Rough figures, taken from calculations and perturbed at random.

Result for a vertical ZrSSe/MoSSe heterostructure of monolayers, approximate r2SCAN+rVV10 with HSE06 band edges level, electron barrier from the lower sheet into the upper: about -1.1 eV.
Going by approximate r2SCAN+rVV10 with HSE06 band edges, the electron barrier from the lower sheet into the upper for a vertical antimonene/MoS2 heterostructure of monolayers should be 0.91 eV.
The electron barrier from the lower sheet into the upper obtained with approximate r2SCAN+rVV10 with HSE06 band edges for a vertical WSeS/PtTe2 heterostructure of monolayers is about 0.26 eV.
Applied to Mo0.25W0.75Te2 on PtS2, approximate r2SCAN+rVV10 with HSE06 band edges gives the electron barrier from the lower sheet into the upper as 0.67 eV.
Entry for SnSe on In2Se3-oct (remark: unreliable, as it has next to no gap): approximate r2SCAN+rVV10 with HSE06 band edges electron barrier from the lower sheet into the upper = 1.5 eV.
What does approximate r2SCAN+rVV10 with HSE06 band edges give for the electron barrier from the lower sheet into the upper of a vertical PtSSe/Mo0.5W0.5S2 heterostructure of monolayers? 0.3 eV.
Turning to a vertical Mo0.5W0.5Se2/MoSe2 heterostructure of monolayers, the approximate r2SCAN+rVV10 with HSE06 band edges electron barrier from the lower sheet into the upper amounts to 0.1 eV.
For the electron barrier from the lower sheet into the upper of a vertical GeBi2Te4/Bi2Te2Se heterostructure of monolayers, approximate r2SCAN+rVV10 with HSE06 band edges yields 0.7 eV.
The approximate r2SCAN+rVV10 with HSE06 band edges functional places the electron barrier from the lower sheet into the upper for a vertical Mo0.5W0.5Te2/MoTe2 heterostructure of monolayers at about -0.05 eV.
For Sb2Te3 on PtO2, the approximate r2SCAN+rVV10 with HSE06 band edges electron barrier from the lower sheet into the upper is about 0.1 eV.
For the electron barrier from the lower sheet into the upper for MoSe2 on BiClTe, the approximate r2SCAN+rVV10 with HSE06 band edges value is about 0.7 eV.
In approximate r2SCAN+rVV10 with HSE06 band edges, the electron barrier from the lower sheet into the upper associated with a vertical AlOCl/PdS2 heterostructure of monolayers is 2.7 eV.
For a system consisting of a vertical Mo0.75W0.25Te2/ZrSeS heterostructure of monolayers (remark: unreliable, as it has next to no gap), the approximate r2SCAN+rVV10 with HSE06 band edges electron barrier from the lower sheet into the upper is about 0.69 eV.
